LiLa2MoO6 (P21) by ML-PBE0 -> heat of formation -2.86 eV per atom
NaTlCo₂V₂O₈(010) surface (No. 11) by an ML model of the study of adsorption in HSE06+D4 (starting from r2SCAN's structures) -> H adsorption energy (HSE06+D4) -0.17 eV
MgLuAgTe3 (Pnma) by ML-r2SCAN+rVV10 -> B0 40.2 GPa
GdCu₃Ni₃Ir (No. 8) by ML-DFT-r2SCAN -> estimated bandgap energy 0.00 eV